Estimates, from a fitted model

Columns: ML-estimated bandgap [eV]; ML-estimated thermal conductivity [W m⁻¹ K⁻¹]; ML-estimated highest phonon frequency [cm⁻¹]; ML-estimated enthalpy of formation ΔH_f [eV/at.]
SmAsSe4 is 1.4 1.21 283 -0.93
Sc2Co2S2O3 is 1.6 3.87 600 -2.20
Ga2Si2O7 is 6.4 7.9 1158 -2.73
Ge0.65Ba0.35Sb2Te4 is 0.44 0.58 169 -0.31
ZnSb4S8 is 1.7 1.01 364 -0.36
In7Lu9Se22I4 is 1.9 1.00 230 -1.34
Tl0.8In0.71Sn0.29Se2 is 1.7 0.429 232 -0.53
ZnCu1.59Ag0.41SnS4 is 1.5 2.12 360 -0.57
Na2MgSi2Se6 is 2.9 0.95 494 -1.00
SnAg2Ga2Se6 is 1.7 0.62 274 -0.50
Ga2SnGe0.9Si0.1S6 (Fdd2) is 2.1 1.06 482 -0.65
LaFe2AuO6 is 1.6 3.19 688 -1.93
Bi1.4Br9Cs3Sb0.6 is 2.4 0.237 204 -1.33
Al0.53In0.47As (F-43m, cubic) is 1.6 8.5 358 -0.45
GaAg1.75Bi5.75Se8.8S2.2 is 0.78 0.445 270 -0.35
LuGa3O6 is 4.7 7.1 773 -2.68